Rough figures, taken from calculations and perturbed at random

At the approximate HSE06 level, the 1NN complex of C occupying one O site with a single C atom replacing O in HfO2 (space group Pca21) (remark: a level of C_O–C_O may be missing) shows a stabilization energy of the pair in C_O(-1) + C_O(0) → C_O–C_O(-1) of 3.81 eV.
According to approximate HSE06, the nearest-neighbour configuration of the N vacancy and the Zr-on-Al substitution in wurtzite AlN has a stabilization energy of the pair in Zr_Al(+1) + v_N(0) → Zr_Al–v_N(+1) of 0.92 eV.